A fitted model's guesses for materials that may not exist (not first-principles results):

## Cs<sub>2</sub>Mn<sub>3</sub>Te<sub>4</sub> in Ibam, (001) surface
ML-r2SCAN results
ionisation energy: 2.59 eV

## RhSn/SiGe(100) interface
ML-r2SCAN with HSE06 band edges results
remark: this method failed a lab check
Φ<sub>Bn</sub>: 0.78 eV